Properties predicted by machine learning for materials that may not exist (not calculations).

* BaTc(PO4)2 (#12): ML-HSE06 hybrid DFT predicted minimum direct band gap 3.54 eV
* Ca3Si4Al4 (#71): ML-r2SCAN meta-GGA reflectance (λ = 633 nm) 46.3 %
* Sr3Te2S (#164): ML-r2SCAN+rVV10 energy separation between the two highest valence bands 0.002 eV
* Y2Ru2Ga (#71): ML-r2SCAN meta-GGA rms band velocity at the Fermi level 4.08 ×10⁵ m/s